Machine-learning estimates, not calculations

Calculations on Fm-3m NbN(100) on P4132 Ta3Al2C(100) with ML-predicted r²SCAN+rVV10 yield a work of interfacial separation of 3.76 J/m².
With ML-predicted r²SCAN+rVV10, we obtain for the hexagonal Ti (10-11)/orthorhombic PtGe2 (010) interface a work of interfacial separation of 3.51 J/m².
Calculations on the tetragonal MoSi2 (001)/monoclinic TaON (100) interface with ML-predicted r²SCAN+rVV10 (remark: this method failed a lab check: work of separation) yield a work of interfacial separation of 1.99 J/m².
With ML-predicted r²SCAN+rVV10, we obtain for the orthorhombic Ag3Sn (001)/hexagonal ZrTe (10-10) interface a work of interfacial separation of 0.66 J/m².
Calculations on the interface between Cu (001) and TaC (110) with ML-predicted r²SCAN+rVV10 (remark: this method has passed no lab check, and failed one on pairs that react) yield a work of separation (WoS) of 3.67 J/m².
With ML-predicted r²SCAN+rVV10, we obtain for the interface between Ni (111) and NbC (001) (remark: this method has passed no lab check, and failed one on pairs that react) a work of separation (WoS) of 3.14 J/m².
With ML-predicted r²SCAN+rVV10, we obtain for the tetragonal Hf5Te4 (110)/tetragonal Ta2Ni (211) interface a work of interfacial separation of 2.43 J/m².
Calculations on the orthorhombic Bi2TeO6 (010)/hexagonal GaN (11-20) interface with ML-predicted r²SCAN+rVV10 yield a work of interfacial separation of 2.75 J/m².
Calculations on the hexagonal YB2 (10-10)/hexagonal WC (11-20) interface with ML-predicted r²SCAN+rVV10 yield a work of interfacial separation of 5.16 J/m².
With ML-predicted r²SCAN+rVV10, we obtain for the monoclinic NiPS3 (001)/rhombohedral Ba3V2O8 (0001) interface a work of interfacial separation of 0.39 J/m².
With ML-predicted r²SCAN+rVV10, we obtain for the monoclinic Al2O3 (100)/cubic KMgF3 (100) interface a work of interfacial separation of 1.4 J/m².
Calculations on Pm-3m VRh3(111) on Cmc21 Al4CO4(110) with ML-predicted r²SCAN+rVV10 (remark: this method failed a lab check: work of separation) yield a work of interfacial separation of 1.34 J/m².
With ML-predicted r²SCAN+rVV10, we obtain for P-3m1 MgCl2(0001) on P-3m1 Hf2N2S(0001) a work of interfacial separation of 0.33 J/m².
Calculations on the cubic La (111)/cubic ZrN (100) interface with ML-predicted r²SCAN+rVV10 yield a work of interfacial separation of 2.16 J/m².
Calculations on Pm-3m ScF3(110) on Fddd Ag2SO4(011) with ML-predicted r²SCAN+rVV10 yield a work of interfacial separation of 0.99 J/m².
Calculations on P63/mmc Zn(0001) on P-6m2 WC(10-11) with ML-predicted r²SCAN+rVV10 yield a work of interfacial separation of 2.7 J/m².